{"formula": "PbTiO3/YAl0.75Sc0.25O3 heterojunction, pseudomorphic on SrTiO3(001)", "xc": "an ML model of a dielectric-dependent hybrid with spin–orbit coupling", "remark": "this method failed a lab check", "conduction band offset of YAl0.75Sc0.25O3 with respect to PbTiO3 [eV]": 3.27}
{"formula": "LaInO3/La0.5Bi0.5In0.5Y0.5O3 heterojunction, pseudomorphic on Ba0.5Sr0.5HfO3(001)", "xc": "an ML model of a dielectric-dependent hybrid with spin–orbit coupling", "remark": "this method failed a lab check", "conduction band offset of La0.5Bi0.5In0.5Y0.5O3 with respect to LaInO3 [eV]": -0.03}
{"formula": "LaLuO3/PbSnO3 heterojunction, pseudomorphic on YScO3(001)", "xc": "an ML model of a dielectric-dependent hybrid with spin–orbit coupling", "remark": "this method failed a lab check", "conduction band offset of PbSnO3 with respect to LaLuO3 [eV]": -3.40}
{"formula": "PbSnO3/K0.5Ag0.5SbO3 on PbSn0.5Ti0.5O3(001)", "xc": "an ML model of a dielectric-dependent hybrid with spin–orbit coupling", "remark": "this method failed a lab check", "conduction band offset of K0.5Ag0.5SbO3 with respect to PbSnO3 [eV]": -2.17}
{"formula": "SrSnO3/LaScO3 heterojunction, pseudomorphic on SrSnO3(001)", "xc": "an ML model of a dielectric-dependent hybrid with spin–orbit coupling", "remark": "this method failed a lab check", "conduction band offset of LaScO3 with respect to SrSnO3 [eV]": 2.53}
{"formula": "β-Al1.25Ga0.75O3/β-Ga2O3 heterojunction, pseudomorphic on β-Ga2O3(001)", "xc": "an ML model of a dielectric-dependent hybrid with spin–orbit coupling", "remark": "this method failed a lab check", "conduction band offset of β-Ga2O3 with respect to β-Al1.25Ga0.75O3 [eV]": -1.10}
{"formula": "LaGaO3/LaScO3 heterojunction, pseudomorphic on AgNbO3(001)", "xc": "an ML model of a dielectric-dependent hybrid with spin–orbit coupling", "remark": "this method failed a lab check", "conduction band offset of LaScO3 with respect to LaGaO3 [eV]": 0.63}
{"formula": "PbTiO3/K0.5Na0.5SbO3 heterojunction, pseudomorphic on SrTiO3(001)", "xc": "an ML model of a dielectric-dependent hybrid with spin–orbit coupling", "remark": "this method failed a lab check", "conduction band offset of K0.5Na0.5SbO3 with respect to PbTiO3 [eV]": -1.77}
{"formula": "Ca0.5Pb0.5SnO3/KTa0.75Sb0.25O3 heterojunction, pseudomorphic on Sr0.5Pb0.5HfO3(001)", "xc": "an ML model of a dielectric-dependent hybrid with spin–orbit coupling", "remark": "this method failed a lab check", "conduction band offset of KTa0.75Sb0.25O3 with respect to Ca0.5Pb0.5SnO3 [eV]": -0.11}
{"formula": "K0.5Na0.5Ta0.5Sb0.5O3/Ba0.5Pb0.5TiO3 on Ba0.5Pb0.5TiO3(001)", "xc": "an ML model of a dielectric-dependent hybrid with spin–orbit coupling", "remark": "this method failed a lab check", "conduction band offset of Ba0.5Pb0.5TiO3 with respect to K0.5Na0.5Ta0.5Sb0.5O3 [eV]": -1.25}
{"formula": "β-Al0.25Ga1.75O3/β-Al0.5In0.5GaO3 heterojunction, pseudomorphic on β-Al1.5In0.25Ga0.25O3(010)", "xc": "an ML model of a dielectric-dependent hybrid with spin–orbit coupling", "remark": "this method failed a lab check", "conduction band offset of β-Al0.5In0.5GaO3 with respect to β-Al0.25Ga1.75O3 [eV]": -0.43}
{"formula": "β-In0.5Ga1.5O3/β-In0.25Ga1.75O3 on β-Ga2O3(001)", "xc": "an ML model of a dielectric-dependent hybrid with spin–orbit coupling", "remark": "this method failed a lab check", "conduction band offset of β-In0.25Ga1.75O3 with respect to β-In0.5Ga1.5O3 [eV]": 0.17}
{"formula": "PbTiO3/Ba0.5Pb0.5TiO3 on CaTiO3(001)", "xc": "an ML model of a dielectric-dependent hybrid with spin–orbit coupling", "remark": "this method failed a lab check", "conduction band offset of Ba0.5Pb0.5TiO3 with respect to PbTiO3 [eV]": -0.07}
{"formula": "β-Al1.25In0.5Ga0.25O3/β-Al0.75In0.5Ga0.75O3 heterojunction, pseudomorphic on β-AlGaO3(001)", "xc": "an ML model of a dielectric-dependent hybrid with spin–orbit coupling", "remark": "this method failed a lab check", "conduction band offset of β-Al0.75In0.5Ga0.75O3 with respect to β-Al1.25In0.5Ga0.25O3 [eV]": -0.41}
{"formula": "Ba0.5Sr0.5ZrO3/SrTiO3 on LaScO3(001)", "xc": "an ML model of a dielectric-dependent hybrid with spin–orbit coupling", "remark": "this method failed a lab check", "conduction band offset of SrTiO3 with respect to Ba0.5Sr0.5ZrO3 [eV]": -1.44}
{"formula": "LiNbO3/LaAl0.5Ga0.5O3 on Sr0.5Pb0.5SnO3(001)", "xc": "an ML model of a dielectric-dependent hybrid with spin–orbit coupling", "remark": "this method failed a lab check", "conduction band offset of LaAl0.5Ga0.5O3 with respect to LiNbO3 [eV]": 1.72}